Surrogate-model predictions

When a nearest-neighbor Ga_Mg–Sc_Mg pair in rock salt MgO is calculated with ML-hybrid DFT (HSE06) (remark: shallow levels aren't counted), the transition level ε(2+/0) measured from the VBM is 5.14 eV.
We ran estimated hybrid DFT (HSE06) on C on O's site next to interstitial Cu in monoclinic ZrO2 [P21/c] (remark: shallow levels aren't counted) and found that its transition level ε(5+/2+) measured down from the CBM is 2.58 eV.
When Fe on Cu's site next to La on Cu's site in Cu2O [Pn-3m] is calculated with estimated hybrid DFT (HSE06), the binding energy Eb for (Fe_Cu–La_Cu)^× formed from Fe_Cu^× + La_Cu^× (energy released on pairing) is 0.46 eV.
We ran surrogate DFT (r2SCAN) on Ta hopping between interstitial positions in zinc blende GaSb [F-43m, #216] (neutral) and found that its migration barrier is 1.29 eV.
We ran surrogate hybrid DFT (HSE06) on a nearest-neighbor F_O–Fe_La pair in hexagonal La2O3 and found that its binding energy Eb for (F_O–Fe_La)^•• formed from F_O^• + Fe_La^• (energy released on pairing) is 0.11 eV.
We ran ML-estimated DFT (r2SCAN) on La migration by the vacancy mechanism in C [Fd-3m] (diamond-cubic, on C's site, paired with a vacancy of C, charge -2) and found that its migration barrier is 9.09 eV.
When a nearest-neighbor Nb_Si–Be_i pair in alpha-quartz SiO2 [P3_221, #154] is calculated with ML-estimated hybrid DFT (HSE06), the binding energy Eb for neutral defects (energy released on pairing) is 1.12 eV.
We ran estimated hybrid DFT (HSE06) on Lu on Be's site next to interstitial Li in wurtzite BeO [P63mc] (remark: shallow levels aren't counted) and found that its transition level ε(2+/0) measured from the VBM is 6.58 eV.